Estimates, from a fitted model

For each compound: ML-estimated band gap energy [electron volts]; ML-estimated enthalpy of formation from the elements [eV atom⁻¹]; ML-estimated rigidity modulus [GPa]; ML-estimated Debye temperature [K]
Ba$_{2}$Fe$_{2}$Ge$_{4}$O$_{13}$: 2.74 -2.19 39 384
As$_{0.24}$Bi$_{0.76}$SeF: 1.35 -1.20 16 174
CsHf$_{0.39}$W$_{1.61}$O$_{6}$: 3.51 -2.50 37 277
Li$_{2}$In$_{1.84}$Al$_{0.16}$SiS$_{6}$: 3.65 -1.05 19 287
CsIn$_{3}$S$_{5}$: 2.58 -0.95 16 198
In$_{0.04}$Bi$_{1.96}$HfS$_{5}$: 1.30 -0.85 22 206
Mg$_{3}$Bi$_{1.98}$Te$_{0.02}$: 0.19 -0.33 13 172
orthorhombic Bi$_{0.58}$Sb$_{0.42}$SeI (space group Pnma): 1.38 -0.33 11 131